Estimated by a model fitted to DFT

* Pm-3m CuAu3(110) on P63/mcm Zr5Al3C(10-10): ML-predicted r2SCAN+rVV10 work of separation 3.57 J/m²
* Fd-3m LiZn(111) on Fd-3m Pd13Te3(111): ML-predicted r2SCAN+rVV10 work of separation 3.11 J/m²